Machine-learning estimates for materials that may not exist (not simulated directly)

ML-r²SCAN predicts that an isolated Sn solute atom in Ir (space group Fm-3m, no. 225) has an impurity solution energy relative to its pure element of 0.6 eV. ML-r²SCAN predicts that a dilute Mg solute in Rh (space group Fm-3m) has an impurity solution energy relative to its pure element of -0.8 eV.